Surrogate-model predictions

crystal & theory & remark & result \\
\hline
Re(10$\bar{1}$1) covered by LiPb(11$\bar{2}$0) & surrogate r2SCAN+rVV10 & - & ideal work of separation (W$_{sep}$) 2.5 J m-2 \\
MnAs(10$\bar{1}$1) covered by Ru(10$\bar{1}$1) & surrogate r2SCAN+rVV10 & - & ideal work of separation (W$_{sep}$) 3.6 J m-2 \\
F-43m BP(110) on Cc Cu2GeSe3(010) & surrogate r2SCAN+rVV10 & - & ideal work of separation (W$_{sep}$) 1.3 J m-2 \\
Fe$_{4}$N(111) covered by Cu(100) & surrogate r2SCAN+rVV10 & - & ideal work of separation (W$_{sep}$) 3.5 J m-2 \\
Pd(110) covered by FeB(001) & surrogate r2SCAN+rVV10 & - & ideal work of separation (W$_{sep}$) 3.8 J m-2 \\
NbIr(101) covered by tetragonal YSi$_{2}$(103) & surrogate r2SCAN+rVV10 & - & ideal work of separation (W$_{sep}$) 3.4 J m-2 \\
Cu(110) covered by Gd$_{2}$BiO$_{2}$(101) & surrogate r2SCAN+rVV10 & - & ideal work of separation (W$_{sep}$) 1.5 J m-2 \\
W(110)/Cu$_{2}$O(111) (cuprite structure) interface & surrogate r2SCAN+rVV10 & this method failed a lab check: a work of adhesion's change between two substrates & separation work 3.2 J m-2 \\
ScPt$_{3}$(111) covered by LaRh$_{2}$(111) & surrogate r2SCAN+rVV10 & - & ideal work of separation (W$_{sep}$) 3.6 J m-2 \\
P63/mmc Mo2GaC(0001) on Fm-3m PtIn2(111) & surrogate r2SCAN+rVV10 & - & ideal work of separation (W$_{sep}$) 3 J m-2 \\
Sr$_{3}$Sn$_{2}$O$_{7}$(100) covered by ZrS(001) & surrogate r2SCAN+rVV10 & this method failed a lab check: work of separation & ideal work of separation (W$_{sep}$) 0.6 J m-2 \\
BaMoO$_{3}$(111) covered by TaIr$_{3}$(111) & surrogate r2SCAN+rVV10 & - & ideal work of separation (W$_{sep}$) 4 J m-2 \\
GaBO$_{3}$(10$\bar{1}$1) covered by RuSb$_{2}$(110) & surrogate r2SCAN+rVV10 & - & ideal work of separation (W$_{sep}$) 0.5 J m-2 \\
Ta(100) covered by YbHg(100) & surrogate r2SCAN+rVV10 & - & ideal work of separation (W$_{sep}$) 2.7 J m-2 \\
Ni$_{2}$In$_{3}$(0001) covered by TaNi$_{3}$(010) & surrogate r2SCAN+rVV10 & - & ideal work of separation (W$_{sep}$) 3.4 J m-2 \\
Cu(001)/TaN(10$\bar{1}$1) (ε-TaN structure) interface & surrogate r2SCAN+rVV10 & this method has passed no lab check, and failed one on pairs that react & separation work 2.8 J m-2 \\